- ZrLa2O4Se (Pbcm, orthorhombic), (2 3 0) surface, from the bulk band edges: ML-r2SCAN ionization potential (IP) 4.60 eV